Estimates, from a fitted model

# ML-estimated lattice constant c [Å]; ML-estimated polycrystalline shear modulus [GPa]; ML-estimated formation enthalpy [eV/atom]; ML-estimated bulk modulus K [GPa]; ML-estimated θ_D [K]
rhombohedral MgGeO<sub>2</sub> (No. 166): 12.42, 46.9, -2.2, 79, 462
rhombohedral Se<sub>2</sub>SmTl (No. 166): 24.26, 22.5, -1.5, 40, 179
tetragonal SeCuSb<sub>2</sub> (No. 129): 14.33, 21.4, -0.17, 48, 210
tetragonal NdON (No. 129): 7.62, 63, -2.4, 140, 393
hexagonal In<sub>0.9</sub>Sb<sub>0.1</sub>P (No. 194): 13.39, 30.1, -0.29, 64, 275
rhombohedral RbSc<sub>0.9</sub>In<sub>0.1</sub>S<sub>2</sub> (No. 166): 28.22, 31.1, -1.9, 52, 313
hexagonal SiRh<sub>2</sub> (No. 189): 4.105, 84, -0.72, 220, 362
tetragonal TmSiI (No. 129): 13.16, 18.0, -1.1, 26, 184
hexagonal NaHgSb (No. 194): 9.12, 10.6, -0.27, 27, 137
tetragonal CsAu<sub>4</sub>In<sub>2</sub> (No. 140): 9.67, 15.7, -0.28, 50, 128
Tl2ZnGeTe4 (I-42m): 7.21, 11.5, -0.32, 23, 137
tetragonal BaLiPrH<sub>2</sub>O<sub>2</sub> (No. 139): 12.12, 42.4, -2.1, 64, 358
tetragonal Cr<sub>2.58</sub>Au<sub>2.42</sub> (No. 87): 4.454, 59, -0.05, 140, 277
hexagonal GdAsGa (No. 186): 9.22, 40.7, -1.0, 70, 264
Ba3.92Zn0.08Ga2Te2Se5 (P4/mbm): 11.38, 19.3, -1.7, 34, 187
rhombohedral La<sub>5</sub>MgH<sub>6</sub>O<sub>4</sub> (No. 148): 10.30, 45.4, -2.0, 90, 363
TbNi6Ge5Ga (P6/mmm, hexagonal): 7.99, 62, -0.47, 140, 364
tetragonal ZnAgPSe<sub>4</sub> (No. 82): 10.34, 18.6, -0.36, 39, 208
hexagonal Zr<sub>6</sub>Hf<sub>2</sub>Fe (No. 189): 4.841, 36.0, -0.11, 90, 222
trigonal SrTiWO<sub>6</sub> (No. 149): 6.15, 48.9, -2.9, 100, 389
hexagonal Y<sub>2.4</sub>Ho<sub>0.6</sub>Ni<sub>0.5</sub>GeS<sub>7</sub> (No. 173): 6.86, 33.7, -1.7, 71, 318
rhombohedral Cr<sub>2</sub>Ge<sub>2</sub>Se<sub>3</sub>Te<sub>2</sub> (No. 166): 25.59, 23.5, -0.41, 45, 225
rhombohedral P<sub>2</sub>Be<sub>17</sub> (No. 166): 10.37, 119, -0.13, 120, 1029
hexagonal Ho<sub>2</sub>Ni<sub>0.95</sub>Si<sub>1.77</sub>Sn<sub>1.18</sub> (No. 191): 6.62, 56, -0.8, 100, 330
tetragonal Cr<sub>3</sub>Si<sub>5</sub>Yb<sub>2</sub> (No. 128): 5.65, 77, -0.50, 120, 413
KZn4Ga5Se12 (P-42_1c, tetragonal): 12.13, 20.7, -0.9, 37, 228
HfSbPd2 (I4/mmm): 6.74, 35.2, -0.8, 140, 190
hexagonal Cs<sub>3</sub>Gd<sub>2</sub>H<sub>9</sub> (No. 194): 10.17, 12.7, -0.47, 18, 204
tetragonal CeCrFeGe<sub>2</sub> (No. 139): 10.05, 53, -0.50, 100, 298
hexagonal Ba<sub>3</sub>GdNb<sub>2</sub>O<sub>9</sub> (No. 194): 11.12, 63, -3.3, 130, 393
hexagonal DyZnNi<sub>4</sub> (No. 191): 5.20, 62, -0.40, 140, 361
tetragonal Dy<sub>2</sub>LaO<sub>2</sub> (No. 139): 15.36, 36.4, -2.5, 66, 245